ML-r2SCAN gives RaAs₂O₆ (10-12) in #162 an E_surf of 0.64 J m-2.

ML-r²SCAN+U gives Bi₂CoCrO₆ in #146 a ΔEf of -1.56 eV per atom.

ML-r²SCAN with hybrid band edges gives amorphous Al0.9In0.1O1.29N0.14 on monolayer WSe2 (remark: a learned potential made the glass; this method failed a lab check) an electron injection barrier of 0.54 eV.

an ML model of the study of a defect (r²SCAN, against HSE06's band edges) predicts that a Mg-for-Cu substitution in Cu₂HgGeTeS₃ in #8 (remark: further charges may be stable) has a formation energy of the defect with the Fermi level at mid-gap, under growth conditions that favour it of 0.56 eV.

ML-r²SCAN+rVV10 gives SrH₂(100) [Pnma]/Fe₄N(100) [Pm-3m] (remark: this method failed a lab check) a work of separation (WoS) of 2.20 J m-2.

ML-G0W0 with spin-orbit coupling predicts that BeSi₃As₂ in #36 has an estimated band-gap energy of 1.39 eV.

ML-r²SCAN+rVV10 with HSE06 band edges gives CaO₂H₂(0001) [P-3m1] deposited on PbTe(100) [Fm-3m] a valence band offset ΔEv (positive if lower in PbTe) of -1.84 eV.

ML-r2SCAN gives BeNi2Sr in P4/mbm a bulk modulus B of 69 GPa.

ML-r²SCAN+U on a learned potential's paths gives Ca diffusion via vacancies in Ca₃V₂O₇ in #139 (ion charge: 2, path: the easiest) a barrier height for migration of 1.26 eV.

ML-r2SCAN predicts that Cu₂TmCa in #225 (remark: without LO-TO splitting) has a highest phonon wavenumber at q = 0 (without LO–TO splitting) of 178 cm-1.

ML-r²SCAN+rVV10 with HSE06 band edges predicts that Ga₂O₃(01-12) [R-3c] deposited on MoTe₂(0001) [P6₃/mmc] has a valence band offset ΔEv (positive if lower in MoTe₂) of -2.58 eV.

ML-r2SCAN predicts that Y₆Sn₈Ge₄Pd₃ (021) in #53 has a work function φ of 4.05 eV.